Estimates, from a fitted model

Each compound, then its ML-estimated electron affinity [eV]
Ba1 Ge1 Na2 Te4: 3.9
C6 Cs2 Ir1 Li1 Sb6: 3.0
CaSe0.4Te0.6: 2.8
Ga2 Ge3 Na6 Se16 Sr4: 3.3
BH6SiHgCl3: 2.5
Ba1 In2 Se6 Si1: 3.7
Y2MgSe8Pd2: 4.5
As2 Be3: 3.2
HgH5C6N5O2: 3.4
CH5N2SnCl3: 3.4
K1.25Bi7.16Cr0.09Fe3.5Se15: 4.4
GaF6HgPbCl3 [Pm-3m]: 4.8
K0.1Ag0.9Ca3N4H6Cl: 1.8
ordered Zn0.5Hg0.5Si2O2N2: 3.7
Ag2 Ca1 Fe2 S6 Sn1: 4.3
TbCeS3: 4.2
Al1 N3 Y2: 1.7
Br3 Tl1: 5.3
Au1 C3 I3 O9 P1: 4.5
Br5 Cl1 Pb1 Tl4: 3.0
Cs0.9Na0.1K2Sb: 1.1
SrRb2GeS4 [P31]: 2.1
Au1 K1: 2.0
CH5.64O0.36NPdCl3: 4.1